Estimated by a model fitted to DFT

Q: What does surrogate r2SCAN+rVV10 give for cubic YB₆ (110)/hexagonal VB₂ (101̄1)?
A: The interface separation energy is 2.64 J/m².

Task: estimate the surrogate r2SCAN+rVV10 result for Pm-3m YZn(100) on R-3m Sr2NI(0001) (remark: this method failed a lab check: work of separation).
Answer: interface separation energy 0.57 J/m²

Q: What does surrogate r2SCAN+rVV10 give for tetragonal Mn₃Ga (001)/orthorhombic BaSiN₂ (010) (remark: this method failed a lab check: work of separation)?
A: The interface separation energy is 0.51 J/m².

Task: estimate the surrogate r2SCAN+rVV10 result for I4/mmm ZrAl3(001) on Fm-3m LiCl(100) (remark: this method failed a lab check: work of separation).
Answer: interface separation energy 0.31 J/m²

Q: What does surrogate r2SCAN+rVV10 give for I4/mcm TlInTe2(110) on P63/mmc LaSeF(10-12)?
A: The interface separation energy is 0.81 J/m².

Task: estimate the surrogate r2SCAN+rVV10 result for Pbam Ti9Se2(010) on Im-3m W(110).
Answer: interface separation energy 3.47 J/m²

Q: What does surrogate r2SCAN+rVV10 give for face-centered cubic Pt (100)/full-Heusler Co₂MnGe (110)?
A: The interface separation energy is 4.66 J/m².

Q: What does surrogate r2SCAN+rVV10 give for I4/mcm TlInSe2(100) on P21/m Zn3Mo2O9(001)?
A: The interface separation energy is 0.9 J/m².

Task: estimate the surrogate r2SCAN+rVV10 result for P-3m1 PtSe2(0001) on P4/mmm MnIr(110).
Answer: interface separation energy 1.82 J/m²

Task: estimate the surrogate r2SCAN+rVV10 result for La (111) on MgB-terminated MgB₂ (101̄4) (aluminium diboride structure) (remark: this method has passed no lab check, and failed one on pairs that react).
Answer: work of interfacial separation per unit area 2.68 J/m²

Q: What does surrogate r2SCAN+rVV10 give for orthorhombic ZrPtGe (100)/monoclinic Bi₂O₃ (101̄) (remark: this method failed a lab check: work of separation)?
A: The interface separation energy is 3.29 J/m².

Q: What does surrogate r2SCAN+rVV10 give for hexagonal Ta₅N₆ (0001)/cubic SrMg (111)?
A: The interface separation energy is 2.18 J/m².